Neural-network predictions for materials that may not exist (not first-principles results).

ML-r²SCAN predicts that intermetallic Zn4Cu18Sn3Pd5 (No. 123) has a real part of the dielectric constant at a wavelength of 633 nm of -12.3.
ML-r²SCAN predicts that intermetallic MgZrAgZn (No. 47) has a real part of the dielectric constant at a wavelength of 633 nm of -1.0.
ML-r²SCAN gives intermetallic Zr12AlZn3 (No. 123) a real part of the dielectric constant at a wavelength of 633 nm of -5.4.
ML-r²SCAN gives Sc4CZnSe2 (P2/m) a real part of the dielectric constant at a wavelength of 633 nm of 5.0.
ML-r²SCAN gives intermetallic YPd5Sn2 (No. 71) a real part of the dielectric constant at a wavelength of 633 nm of -4.3.
ML-r²SCAN gives SrRhSi2 (Fmm2) a real part of the dielectric constant at a wavelength of 633 nm of -0.9.
ML-r²SCAN gives intermetallic La4IrGaAu2 (No. 10) a real part of the dielectric constant at a wavelength of 633 nm of -7.2.
ML-r²SCAN+rVV10 gives Np4TlTe2Se (No. 10) a real part of the dielectric constant at a wavelength of 633 nm of 2.0.
ML-r²SCAN predicts that intermetallic TiV4Al (No. 65) has a real part of the dielectric constant at a wavelength of 633 nm of 4.6.
ML-r²SCAN gives intermetallic Ba2Pd2Zn (No. 15) a real part of the dielectric constant at a wavelength of 633 nm of -1.8.
ML-r²SCAN gives BaMgBi2Sn (I-4m2) a real part of the dielectric constant at a wavelength of 633 nm of 10.1.
ML-r²SCAN gives HfZrPtAg (Amm2) a real part of the dielectric constant at a wavelength of 633 nm of -1.8.